Estimates only: a machine-learned model predicted what each named method would give, and no value below is a calculation or measurement. Some random noise has been added.

With exchange and correlation described by surrogate HSE06, the Eb (neutral defects, positive means attraction) for the C(Sb)–Ti(Ga) complex in gallium(III) antimonide-I is about 1.3 eV.
Within surrogate HSE06, the binding energy (neutral defects, > 0 is attractive) for a nearest-neighbor v_O–Fe_Ti pair in rutile O2Ti comes to 2.4 eV.
Next is a vacancy of O next to interstitial Zn in wurtzite BeO (P63mc), where surrogate HSE06 puts the binding energy (positive if they attract) (between neutral defects) at about 4.0 eV.
For the E$_b$ (neutral pair from neutral constituents, positive if bound) for interstitial Mn next to interstitial W in wurtzite GaN (P63mc), the surrogate HSE06 value is 2.9 eV.
Next is a Mn_i-Nb_i pair in zincblende cadmium telluride (F-43m), where surrogate HSE06 puts the binding energy Eb for neutral defects (positive = bound) at about 3.39 eV.
Applied to the nitrogen vacancy adjacent to ruthenium incorporated on the silicon sublattice in orthorhombic Si2N2O (Cmc2_1), surrogate HSE06 gives the binding energy (positive if they attract) (between neutral defects) as about 4.3 eV.
In surrogate HSE06, the binding energy E_b for neutral pair from neutral constituents (positive means attraction) associated with a complex of a Zn-for-Ce substitution and a N-for-O substitution in ceria (CeO₂) (No. 225) is 0.4 eV.
With the surrogate HSE06 functional, the binding energy E$_{b}$ (positive if bound) for neutral defects for nitrogen replacing phosphorus neighboring carbon replacing phosphorus ($\mathrm{N_{P}}$–$\mathrm{C_{P}}$) in zinc-blende GaP (#216) works out to 0.2 eV.
For a vacancy on the oxygen sublattice complexed with hafnium-site nickel (V_O–Ni_Hf) in monoclinic HfO2, the binding energy (positive if they attract) (between neutral defects) at the surrogate HSE06 level of theory is about 4.8 eV.
As for a vacancy of Si next to Zn on Si's site in beta-Si3N4 (P63/m), the pairing energy for neutral defects (isolated defects minus complex) with surrogate HSE06 comes out at 3.32 eV.
The E_bind for neutral defects (positive = bound) that surrogate HSE06 assigns to Cl on O's site next to interstitial Zn in wurtzite ZnO (P63mc) is -0.68 eV.
The predicted E_bind (> 0 is attractive) for neutral defects for a complex of an aluminum interstitial and an oxygen interstitial (Alᵢ–Oᵢ) in sinoite (disilicon dinitride oxide), using surrogate HSE06, is 5.8 eV.
